Estimates, from a fitted model

# ML-estimated volume per atom [Å³/atom]; ML-estimated enthalpy of formation from the elements [eV/atom]
USbP = 22.8 -0.84
tetragonal ThSiSe4 (No. 141) = 27.4 -1.28
Cs2Li6Pt3U = 24.2 -0.38
Rb0.04K0.96PuF2Se7 = 25.4 -1.25
K3AmBSb3 = 33.8 -0.51
UGeMo2As4 = 18.36 -0.50
Rb4SrU3W2S16 = 27.0 -1.43
CeUClO4 = 16.25 -3.39
U3As4Pd3 = 19.50 -0.90
RbPuCl4O4 = 23.7 -1.82
U2GdGe = 23.9 -0.44
YAgU2 = 24.9 0.00
UCo0.91Ni0.09 = 16.32 -0.23
ThInPd2 (Fm-3m) = 20.7 -0.83
K3Pa3Zn2O11 = 15.30 -3.02
Ho0.2Np0.8F3 (P321) = 13.94 -4.09
RbUCuSe3 = 27.5 -1.31
Ag2ThSi3O9 = 13.55 -2.73
ThBCl2 = 22.4 -1.78
C4Cl4H10O3U = 13.17 -0.81
PrPa3O9 = 13.76 -3.93
Ga2ThRe4 = 17.17 -0.25
RbUBi2O8 = 16.62 -1.96
NpFe3Se8 = 20.7 -0.60